The following values are all machine-learning estimates of the named functional's results, rather than calculations or measurements. Some random noise has been added.

Within surrogate HSE06, the pairwise binding energy for the nearest-neighbour configuration of Cl on the Si sublattice and the Fe-on-Si substitution in Si (Fd-3m) (remark: all defects neutral) comes to 1.9 eV.
For the first-neighbour pair formed by Ga on a host lattice site and the vanadium interstitial in diamond, we find the surrogate HSE06 binding energy (neutral pair relative to its separate neutral parts, positive if bound) to be about 5.5 eV.
With exchange and correlation described by surrogate r2SCAN+rVV10, the impurity-modified work of separation for Ag(111) on B-ended aluminium diboride-type VB2(0001) with a sheet density of 1.1e15 B atoms per cm² between them (remark: this method has passed no lab check, and failed one on pairs that react) is 2.17 J/m2.
For reference, the surrogate HSE06 pair dissociation energy (energy needed to split the neutral pair into isolated neutral defects) for the 1NN complex of In substituting for Hf with interstitial Ni in polar orthorhombic HfO2 is about 5.52 eV.
The predicted dopant segregation energy for a single Al atom replacing Ge placed at the PdGe-on-Ge(111) interface (remark: an idealized interface), using surrogate r2SCAN, is about -1.4 eV.
With the surrogate HSE06 functional, the defect-pair binding energy for a pair of adjacent defects in ZrO2 comprising interstitial Ta and a single vanadium atom replacing Zr (remark: all defects neutral) works out to 3.01 eV.
Method: surrogate HSE06; property: pairing energy (isolated neutral defects minus neutral pair, positive if bound); structure: SiGe (F-43m) with interstitial Ta sitting right next to a single vanadium atom replacing Ge; value: about 1.82 eV.
Note that the surrogate r2SCAN film-substrate work of separation (including relaxation, with the impurity remaining on the surface where it is more stable) for Ag(111) in contact with MgAl2O4(001) (spinel structure) across an interface containing 3.1e14 O atoms per square centimetre (remark: not checked against measurements) is 0.71 J/m².
The predicted binding energy for a complex of substitutional Cd on the Ga site and Al substituting for Ga at nearest-neighbour separation in zinc-blende GaSb (remark: all defects neutral), using surrogate HSE06, is about 0.62 eV.
With surrogate r2SCAN+rVV10, the relaxed work of separation for an interface holding 7.1 F atoms per square nanometre between Ag(111) and W2C(111) (ζ-Fe2N structure) (remark: this method has passed no lab check, and failed one on pairs that react) is 0.73 J/m2.
Surrogate HSE06 puts the neutral complex binding energy for a single C atom replacing Ge paired with the O_Ge substitutional defect at nearest-neighbour distance in germanium at 0.44 eV.
The surrogate HSE06 number for the pair binding energy (neutral charge states, negative if unbound) of one Al atom in place of a host Si atom with an interstitial W atom as its nearest neighbour in SiGe is about 1.3 eV.
Estimated bulk-to-interface transfer energy (dopant energy at the best interface site minus that in the semiconductor) for Co at an interstitial site at an interface site in the Sc3In (relaxed from COD 2310365)/Si(110) stack (remark: an idealized interface) (surrogate r2SCAN): -1.92 eV.
